At the ML-r2SCAN level, orthorhombic sodium dititanate(010) surface (Ccc2, orthorhombic) shows an ionization potential (IP) of 5.4 eV.
At the ML-r²SCAN+rVV10 with HSE06 band edges level, monoclinic HfO2(11-1) with a Ti5Si3(10-10) overlayer (remark: this method failed a lab check) shows a Schottky barrier Φn of 1.1 eV.